Machine-learning estimates, not calculations

| Formula | Symmetry | System | Functional | Remark | Result |
|---|---|---|---|---|---|
| zinc-blende GaAs | F-43m | P-on-As substitution as a nearest neighbour of Ta at a site normally held by Ga | ML-estimated HSE06 | shallow levels aren't counted | thermodynamic charge transition level (+2/+1) from the valence band 0.52 eV |
| α-quartz SiO2 | P3221 | complex of a Li atom occupying a Si site and S substituting for O | estimated HSE06 | - | reaction energy gain for Li_Si(+1) + S_O(+2) → Li_Si–S_O(+3) 7.92 eV |
| polar orthorhombic HfO2 | - | H atom at an interstitial site beside a Ti atom occupying a Hf site | surrogate HSE06 | shallow levels aren't counted | transition level above valence band (-2/-3) 5.26 eV |
| SnO | - | I on interstitial sites carrying total charge +1, tetragonal | ML-predicted r2SCAN | - | migration barrier 0.66 eV |
| hafnon, HfSiO4 | - | complex of one Ba atom in place of a host Hf atom and substitutional F on the O site at nearest-neighbour separation | surrogate HSE06 | - | pair binding energy (Ba_Hf(0) + F_O(+1) → Ba_Hf–F_O(+1)) 0.79 eV |
| monoclinic ZrO2 | - | Ge on the Zr site paired with W in place of one Zr atom | surrogate HSE06 | - | binding energy (positive if they attract) (Fermi level at the host's own trapped hole's level) 0.06 eV |
| SiC | P63mc | vanadium migration by the interstitial mechanism, 4H, charge 0 | ML-estimated r²SCAN | - | migration barrier 2.68 eV |
| BN | F-43m | Al occupying one B site immediately neighbouring the Br_N substitutional defect | ML-predicted HSE06 | shallow levels aren't counted | transition level above valence band (+2/0) 4.5 eV |
| rutile (TiO2) | - | Mg on Ti's site next to Ta on Ti's site | ML-estimated HSE06 | - | binding energy of the pair in charge state -1 0.12 eV |
| quartz-type GeO2 | - | nearest-neighbour pair of the V_Ge defect and a single W atom replacing Ge | ML-predicted HSE06 | - | binding energy with pair and constituents neutral 3.43 eV |
| zircon (ZrSiO4) | - | nearest-neighbor pair of yttrium at a zirconium site and manganese on the silicon site | ML-estimated HSE06 | - | energy lowering upon pairing, Mn_Si(-2) + Y_Zr(-1) → Mn_Si–Y_Zr(-3) -0.63 eV |
| ZnS | F-43m | +2 state of Ge_int, zinc-blende | surrogate r2SCAN | - | kinetic barrier to long-range diffusion 0.96 eV |
| hexagonal La2O3 | - | substitutional C on the O site next to C occupying one La site | surrogate HSE06 | - | binding energy (positive if they attract) (Fermi level at mid-gap) 2.85 eV |
| HfZrO4 | Pc | Lu replacing a Zr atom beside a La_Hf substitution, an ordered alloy | estimated HSE06 | shallow levels aren't counted | position of the +1/0 level above the VBM 0.69 eV |
| diamond cubic Si | Fd-3m | Sb on Si's site next to Se on Si's site | estimated HSE06 | shallow levels aren't counted | (+2/+1) level measured from the valence band maximum 0.02 eV |
| wurtzite GaN | - | Ca substituting for Ga paired with one C atom in place of a host Ga atom at nearest-neighbour distance | ML-predicted HSE06 | - | pair binding energy for a Fermi level at the valence band's top 1.33 eV |
| α-Al2O3 | - | 1NN complex of Y occupying one Al site with the Ag_Al substitutional defect | ML-HSE06 | - | binding energy of the pair in charge state -2 0.23 eV |
| bulk 2H-WS2 | - | B on W's site next to Ti on W's site | estimated HSE06 | shallow levels aren't counted | 0/-1 level relative to the VBM 0.18 eV |
| CuAu-I ordered InGaAs2 | P-4m2 | single Fe atom replacing Ga and the Sc-on-Ga substitution side by side, an ordered alloy | ML-predicted HSE06 | - | E_B (neutral) 0.05 eV |
| bulk 2H-MoS2 | - | first-neighbour pair formed by Al substituting for Mo and Mo at an interstitial site | ML-predicted HSE06 | - | binding energy (positive if they attract) (Fermi level at the conduction band's bottom) 1.99 eV |
| zinc-blende ZnSe | F-43m | C replacing a Zn atom paired with Si in place of one Se atom | estimated HSE06 | - | complex binding energy for total charge -2 1.32 eV |
| bixbyite Y2O3 | - | extra, interstitial Mn atom beside a H atom at an interstitial site | ML-HSE06 | shallow levels aren't counted | -1/-2 charge-state transition energy above the VBM 5.4 eV |
| zinc-blende InP | - | complex of a single In interstitial and W substituting for In at nearest-neighbour separation | surrogate HSE06 | - | binding energy (Fermi level at the valence band's top) -1.42 eV |
| zinc-blende GaP | - | extra, interstitial Co atom beside substitutional Nb on the Ga sublattice | surrogate HSE06 | shallow levels aren't counted | E_C − ε(+3/+2) 2.14 eV |
| β-Ga2O3 | - | Cu_i defect in the first coordination shell of Ag occupying one Ga site | estimated HSE06 | shallow levels aren't counted | +3/+2 charge-state transition energy above the VBM 0.14 eV |
| CdTe | F-43m | interstitial Sb diffusion, zinc-blende, charge +2 | estimated r2SCAN | - | migration barrier 0.73 eV |
| zinc-blende ZnTe | - | Hf on Zn's site next to La on Zn's site | ML-predicted HSE06 | - | binding energy (positive if they attract) (between neutral defects) 0.18 eV |
| C54 TiSi2 | - | Ag_Si–V_Si pair | ML-predicted r2SCAN | - | migration barrier 1.38 eV |
| rutile SnO2 | - | Ge(i) carrying total charge +4 | ML-HSE06 | - | migration enthalpy 0.52 eV |
| wurtzite ZnO | - | substitutional C on the Zn site next to the Mn-on-Zn substitution | estimated HSE06 | shallow levels aren't counted | E_C − ε(+3/+2) 2.29 eV |
| diamond (C) | - | substitutional Al on the C sublattice next to La on the C site | ML-HSE06 | shallow levels aren't counted | CBM-referenced depth of ε(+1/0) 3.91 eV |
| BeO | - | mobile interstitial As in the -1 charge state, wurtzite | ML-predicted HSE06 | - | migration energy 1.21 eV |